A fitted model's guesses for known or invented materials:

| formula | theory | density ρ [g/cm3] |
|---|---|---|
| melt-quenched amorphous Si18.8Ti11.8Y4.2O60.6N4.6 | an ML model of a learned potential | 3.19 |